# Output of a DFT surrogate for possibly hypothetical materials (not first-principles results)

ML-r2SCAN with HSE06 band edges gives TiN on a Si(110) substrate, with segregated F (remark: this method failed a lab check) an n-type barrier height of 0.47 eV. ML-r2SCAN meta-GGA gives PdGeO<sub>3</sub> (P2<sub>1</sub>/c) (temperature: 300) a direction-averaged phonon thermal conductivity of the isotopically pure crystal at 300 K from the Boltzmann transport equation with r2SCAN of 16.0 W m-1 K-1. ML-r2SCAN+rVV10 predicts that bilayer TaReS4 (remark: this method failed a lab check) has a work of separation W<sub>sep</sub> of 0.352 J/m2. ML-r2SCAN meta-GGA gives the (112) surface of CaPt2Sb2 (I4/mmm) a chlorine adsorption energy calculated with the r²SCAN functional of -1.25 eV.